Surrogate-model predictions

Calculations on I4/mmm In(110) on I-43m Li3NbO4(110) with estimated r2SCAN+rVV10 (remark: this method failed a lab check: work of separation) yield a work of separation of 0.5 J/m².
Calculations on P63/mmc Pt2B(0001) on I222 Ag2BaSnSe4(001) with estimated r2SCAN+rVV10 (remark: this method failed a lab check: work of separation) yield a work of separation of 1.2 J/m².
Calculations on P63/mmc cadmium(0001) on R-3m Ba3As2O8(0001) with estimated r2SCAN+rVV10 (remark: this method failed a lab check: work of separation) yield a work of separation of 0.5 J/m².
With estimated r2SCAN+rVV10, we obtain for Fd-3m ZrMo2(111) on P63/mmc Zr3Al3C5(0001) a work of separation of 3.2 J/m².
With estimated r2SCAN+rVV10, we obtain for Fm-3m diiridium phosphide (111) on Pm-3m TmIn3(110) a work of separation of 2.8 J/m².
Calculations on Pm-3m YMg(100) on Fm-3m calcium selenide (100) with estimated r2SCAN+rVV10 (remark: this method failed a lab check: work of separation) yield a work of separation of 0.8 J/m².
With estimated r2SCAN+rVV10, we obtain for I-42d silver indium selenide (110) on Fm-3m lead sulfide (100) a work of separation of 0.5 J/m².
With estimated r2SCAN+rVV10, we obtain for Fm-3m cobalt(111) on R-3m barium hexafluorogermanate (01-12) (remark: this method failed a lab check: work of separation) a work of separation of 0.5 J/m².